Neural-network predictions for materials that may not exist.

amorphous C78Ca22 oxide by ML-r²SCAN with HSE06's shift (remark: a learned potential made the glass; this method failed a lab check) → predicted band gap energy by the Tauc method 6.34 eV
amorphous germanium-silicon-arsenic-sulfur (41 at.% Ge, 16 at.% Si, 10 at.% As and 33 at.% S) by ML-r²SCAN with HSE06's shift (remark: a learned potential made the glass; this method failed a lab check) → predicted band gap energy by the Tauc method 0.87 eV
amorphous arsenic-antimony-selenium (15 at.% As, 33 at.% Sb and 52 at.% Se) by ML-r²SCAN with HSE06's shift (remark: a learned potential made the glass; this method failed a lab check) → predicted band gap energy by the Tauc method 1.22 eV
a-Zn-Y-Hf-O (cation ratio Zn:Y:Hf = 73:16:11) by ML-r²SCAN with HSE06's shift (remark: a learned potential made the glass; this method failed a lab check) → predicted band gap energy by the Tauc method 3.08 eV
amorphous titanium-germanium-tellurium-selenium (5 at.% Ti, 5 at.% Ge, 50 at.% Te and 40 at.% Se) by ML-r²SCAN with HSE06's shift (remark: a learned potential made the glass; this method failed a lab check) → predicted band gap energy by the Tauc method 0.77 eV
amorphous Hf/Mg-doped SnO₂ (18 cation % Hf and 4 cation % Mg) by ML-r²SCAN with HSE06's shift (remark: a learned potential made the glass; this method failed a lab check) → predicted band gap energy by the Tauc method 2.76 eV
amorphous arsenic-tellurium-sulfur (21 at.% As, 60 at.% Te and 19 at.% S) by ML-r²SCAN with HSE06's shift (remark: a learned potential made the glass; this method failed a lab check) → predicted band gap energy by the Tauc method 0.70 eV
amorphous Sr/La-doped SiO₂ (11 cation % Sr and 8 cation % La) by ML-r²SCAN with HSE06's shift (remark: a learned potential made the glass; this method failed a lab check) → predicted band gap energy by the Tauc method 6.65 eV
amorphous Zr38La35W27 oxide by ML-r²SCAN with HSE06's shift (remark: a learned potential made the glass; this method failed a lab check) → predicted band gap energy by the Tauc method 4.39 eV
amorphous Y/B-doped SiO₂ (12 cation % Y and 4 cation % B) by ML-r²SCAN with HSE06's shift (remark: a learned potential made the glass; this method failed a lab check) → predicted band gap energy by the Tauc method 6.79 eV
amorphous Zr-doped Ta₂O₅ (22 cation % Zr) by ML-r²SCAN with HSE06's shift (remark: a learned potential made the glass; this method failed a lab check) → predicted band gap energy by the Tauc method 4.70 eV
amorphous Ta-doped TiO₂ (16 cation % Ta) by ML-r²SCAN with HSE06's shift (remark: a learned potential made the glass; this method failed a lab check) → predicted band gap energy by the Tauc method 4.06 eV